Surrogate-model predictions

diamond-cubic Ge, nearest-neighbor pair of a C interstitial and a Ru atom occupying a Ge site by surrogate HSE06 -> binding energy (Fermi level at the valence band's top) 0.8 eV
monoclinic HfO2, Y substituting for Hf directly beside the Li interstitial by ML-predicted HSE06 -> energy gain upon Y_Hf(-1) + Li_i(0) → Y_Hf–Li_i(-1) 0.17 eV